Output of a DFT surrogate for possibly hypothetical materials

[ML-r²SCAN] Sr₃YOs₂O₉ [P6₃/mmc]: shear modulus = 54 GPa
[ML-r²SCAN+rVV10] ZnGa₃ON₃ [P3m1]: shear modulus = 90 GPa
[ML-r²SCAN+rVV10] KRu(NH3)6(BrO4)2Br2 [R-3]: shear modulus = 8.3 GPa
[ML-r²SCAN] Bi3Ba2Cu2 [P-6m2]: shear modulus = 18.8 GPa